Estimated by a model fitted to DFT

According to estimated r2SCAN+rVV10, hexagonal WC(101̄0) on top of orthorhombic CaAg(001) has an ideal work of separation (W_sep) of 2.46 J/m2.